Output of a DFT surrogate (not first-principles results).

ML-r²SCAN gives tetragonal Ca4SiIn3 (P4/mmm, no. 123) a figure of merit ρ0λ of 15.3 ×10⁻¹⁶ Ω m².
ML-r²SCAN+U gives monoclinic Ag2CuVO4 (P2/m, no. 10) an estimated dE_g/d ln V of 0.87 eV.